Machine-learning estimates, not calculations

Calculations on trigonal Si3N4(10-10) with a TaO2(101) overlayer with ML-predicted r2SCAN+rVV10 (remark: this method failed a lab check: work of separation) yield a work of interfacial separation of 2.07 J/m².

With ML-predicted r2SCAN+rVV10, we obtain for Gd2BiO2(101) with a Cd(0001) overlayer a work of interfacial separation of 0.61 J/m².

Calculations on ThSe2(101) with a Cu(110) overlayer with ML-predicted r2SCAN+rVV10 (remark: this method failed a lab check: work of separation) yield a work of interfacial separation of 1.52 J/m².

Calculations on BiF3(100) with a B(10-11) overlayer with ML-predicted r2SCAN+rVV10 yield a work of interfacial separation of 2.93 J/m².

Calculations on NdSe2(100) with a Cs(100) overlayer with ML-predicted r2SCAN+rVV10 (remark: this method failed a lab check: work of separation) yield a work of interfacial separation of 0.86 J/m².

With ML-predicted r2SCAN+rVV10, we obtain for P-3m1 PdTe2(0001) on F-43m BeTe(111)A (remark: this method failed a lab check: work of separation) a work of interfacial separation of 0.61 J/m².

Calculations on Mo3B2(110) with a Ti(10-10) overlayer with ML-predicted r2SCAN+rVV10 yield a work of interfacial separation of 5.89 J/m².

Calculations on Fm-3m HoS(100) on Pm-3m YZn(110) with ML-predicted r2SCAN+rVV10 yield a work of interfacial separation of 1.43 J/m².

With ML-predicted r2SCAN+rVV10, we obtain for the VSi2(0001) (C40 type)/Ir(111) interface (remark: this method has passed no lab check, and failed one on pairs that react) a work of separation (WoS) of 5 J/m².

With ML-predicted r2SCAN+rVV10, we obtain for trigonal La2O3(0001) with an AuSn4(001) overlayer (remark: this method failed a lab check: work of separation) a work of interfacial separation of 0.68 J/m².

With ML-predicted r2SCAN+rVV10, we obtain for Hf(10-11) with a Zr3Ge(100) overlayer a work of interfacial separation of 3.42 J/m².

With ML-predicted r2SCAN+rVV10, we obtain for CdF2(110) with a Zn2V2O7(021) overlayer a work of interfacial separation of 0.97 J/m².

With ML-predicted r2SCAN+rVV10, we obtain for Bi2Se3(0001) with a Ba2NF(01-12) overlayer a work of interfacial separation of 0.57 J/m².

Calculations on the TiSi(210) (FeB type)/Pt(001) interface with ML-predicted r2SCAN+rVV10 (remark: this method has passed no lab check, and failed one on pairs that react) yield a work of separation (WoS) of 4.73 J/m².

Calculations on RhF3(01-12) with a HoRh(110) overlayer with ML-predicted r2SCAN+rVV10 (remark: this method failed a lab check: work of separation) yield a work of interfacial separation of 3.83 J/m².

Calculations on the Ni2Si(101) (Co2Si type)/Ag(001) interface with ML-predicted r2SCAN+rVV10 (remark: this method has passed no lab check, and failed one on pairs that react) yield a work of separation (WoS) of 2.54 J/m².

Calculations on Ti(10-10) with a TaP(103) overlayer with ML-predicted r2SCAN+rVV10 yield a work of interfacial separation of 4.16 J/m².

Calculations on Fm-3m TiC(100) on P63/mmc LiO(0001) with ML-predicted r2SCAN+rVV10 (remark: this method failed a lab check: work of separation) yield a work of interfacial separation of 1.08 J/m².

Calculations on I4/mcm TiSb2(110) on Pmmn RuB2(001) with ML-predicted r2SCAN+rVV10 yield a work of interfacial separation of 3.02 J/m².

Calculations on AlP(110) with a Sb(0001) overlayer with ML-predicted r2SCAN+rVV10 (remark: this method failed a lab check: work of separation) yield a work of interfacial separation of 0.4 J/m².

With ML-predicted r2SCAN+rVV10, we obtain for the Ru-ended RuSi(111) (caesium chloride type)/Ca(111) interface (remark: this method has passed no lab check, and failed one on pairs that react) a work of separation (WoS) of 2.7 J/m².

Calculations on Fe3Al(110) with a NbSe2(0001) overlayer with ML-predicted r2SCAN+rVV10 yield a work of interfacial separation of 1.85 J/m².

Calculations on Mg(10-10) with a CaAg(010) overlayer with ML-predicted r2SCAN+rVV10 yield a work of interfacial separation of 1.15 J/m².

With ML-predicted r2SCAN+rVV10, we obtain for RbPrSe2(10-11) with a Cu(100) overlayer (remark: this method failed a lab check: work of separation) a work of interfacial separation of 0.76 J/m².

With ML-predicted r2SCAN+rVV10, we obtain for the MgO(110) (rock salt type)/La(001) interface (remark: this method failed a lab check: a work of adhesion's change between two substrates) a work of separation (WoS) of 1.86 J/m².

With ML-predicted r2SCAN+rVV10, we obtain for I-42d AgInS2(101) on R-3m Cs2O(0001) a work of interfacial separation of 0.45 J/m².

Calculations on GaGeTe(0001) with a TbVO4(100) overlayer with ML-predicted r2SCAN+rVV10 yield a work of interfacial separation of 0.28 J/m².

With ML-predicted r2SCAN+rVV10, we obtain for LaCu2(0001) with a HfMo2(110) overlayer a work of interfacial separation of 3.88 J/m².

Calculations on the Ca-ended CaTiO3(010) (orthorhombic perovskite type)/Pb(001) interface with ML-predicted r2SCAN+rVV10 (remark: this method failed a lab check: a work of adhesion's change between two substrates) yield a work of separation (WoS) of 0.41 J/m².

Calculations on LaZn(111) with a ZrB2(10-11) overlayer with ML-predicted r2SCAN+rVV10 yield a work of interfacial separation of 2.87 J/m².

Calculations on ZnTe(100) with an IrO2(110) overlayer with ML-predicted r2SCAN+rVV10 (remark: this method failed a lab check: work of separation) yield a work of interfacial separation of 1.15 J/m².

Calculations on Mo3Te4(10-11) with a Hf(10-10) overlayer with ML-predicted r2SCAN+rVV10 yield a work of interfacial separation of 2.33 J/m².